# Values estimated by a neural network for real and hypothetical materials (not calculations)

Within ML-r²SCAN+rVV10, AgTaO2 (space group P-1) is found to have an energy of formation of -2.10 eV per atom.